Values estimated by a neural network for real and hypothetical materials

Formula, Symmetry, Functional, Imaginary dielectric function ε_2 (interband only) at 5 eV
Si2ZnGa, No. 194, ML-r2SCAN meta-GGA, 9.9
Ni3Pd6CSe, No. 187, ML-r2SCAN meta-GGA, 6.55
CoRhPt6, No. 123, ML-r2SCAN meta-GGA, 5.04
TiRu2B2, No. 70, ML-r2SCAN meta-GGA, 11.1
Ti3Ni4Zn4, Immm, ML-r2SCAN meta-GGA, 6.92
La8Pd2Al, No. 44, ML-r2SCAN meta-GGA, 5.46
La2Pd2In, C2/c, ML-r2SCAN meta-GGA, 7.83
La4Pr6Ag3Ge2N5, P4/nmm, ML-r²SCAN+rVV10, 7.16